1. CoTi (I41/amd), (112)-oriented surface: ML-r²SCAN electron work function 3.9 eV
2. AuSn5Se4 (I4/mmm): ML-r²SCAN+rVV10 predicted energy gap 0.0 eV
3. amorphous Al0.78P0.22Ox: ML-r²SCAN with HSE06's shift (remark: a learned potential made the glass; this method failed a lab check) predicted Tauc-plot optical bandgap 6.2 eV
4. amorphous Ga37In35Zn28 oxide: ML-r²SCAN+rVV10 (remark: a learned potential made the glass) formation energy -1.8 eV atom⁻¹
5. CaCd2S3 (Cmc21): ML-HSE static k value 8
6. C13H14O5 (P21): ML-HSE ion-clamped dielectric constant 2.6
7. amorphous Si47B26Cr17Al10 oxynitride with 20% N: ML-r²SCAN+rVV10 (remark: a learned potential made the glass) Young modulus 82 GPa
8. Cs2Sm2P3S12N (P21/m): ML-r²SCAN (remark: without LO-TO splitting) maximum zone-center phonon frequency (no LO-TO splitting) 898 cm^-1